# Output of a DFT surrogate for possibly hypothetical materials (not first-principles results)

We ran ML-r²SCAN+rVV10 on LaBiTe in P4/nmm, no. 129 and found that its bulk modulus is 58 GPa.